Surrogate-model predictions

When tetragonal V<sub>3</sub>B<sub>2</sub>(201)/cubic Rb<sub>2</sub>Se(110) is calculated with surrogate r2SCAN+rVV10 (remark: this method failed a lab check: work of separation), the separation work is 1.03 J/m².
When tetragonal Hf<sub>2</sub>Ge(112)/trigonal CaO<sub>2</sub>H<sub>2</sub>(0001) is calculated with surrogate r2SCAN+rVV10 (remark: this method failed a lab check: work of separation), the separation work is 0.93 J/m².